Estimates, from a fitted model

ML-estimated average volume per atom [Å^3]:
KC<sub>3</sub>N<sub>7</sub>O<sub>3</sub> [Pca2<sub>1</sub>] = 13.03
Ga<sub>3</sub>Br = 24.3
BaCaB<sub>4</sub>O<sub>8</sub> = 12.09
Bi6Br3O7F = 18.67
Ba<sub>3</sub>GaO<sub>4</sub>Cl = 19.29
RbY(TeO4)2 = 14.76
BeCrF<sub>4</sub> = 11.83
Cu<sub>4</sub>H<sub>4</sub>Pb<sub>3</sub>N<sub>18</sub>O<sub>3</sub> = 13.20
Ni0.03Zn0.97F2 [P42/mnm] = 11.49
LiCo<sub>2</sub>V<sub>3</sub>O<sub>8</sub> = 10.35
Sc<sub>3</sub>Pt = 20.9
Eu<sub>2</sub>ZrN<sub>3</sub> = 14.98
Yb3TlF10 = 13.74
NaBr2ClO4F2 = 17.85
RhAgSb2 = 20.6
Rb<sub>4</sub>Na<sub>2</sub>Ti<sub>2</sub>Sn<sub>6</sub>O<sub>19</sub> = 14.42
Rb2Hf2TaClF18 = 16.54
Mn<sub>3</sub>Pb = 16.87
Cu2H5C3SIN4 = 13.42
HoSeO<sub>3</sub>F = 15.01
Bi<sub>2</sub>S<sub>2.65</sub>Se<sub>0.35</sub> = 25.6
MnGe<sub>2</sub>Au = 16.83
BaPd1.9Ni0.1 = 21.4
Hg<sub>2</sub>PCl<sub>2</sub> = 24.1